1. InCrCl$_3$ [P2$_1$/c]: ML-r2SCAN+U+rVV10 E(VB) − E(VB−1) in the spin channel of the valence-band maximum 0.004 eV
2. CoSbO$_4$ [Cmmm]: ML-r2SCAN+U E(VB) − E(VB−1) in the spin channel of the valence-band maximum 0.398 eV
3. Sr₂US₄ [Pbam]: ML-r2SCAN+rVV10 E(VB) − E(VB−1) in the spin channel of the valence-band maximum 0.003 eV
4. RbLi₂MoO₄ [I4̄m2]: ML-DFT-r2SCAN E(VB) − E(VB−1) in the spin channel of the valence-band maximum 2.132 eV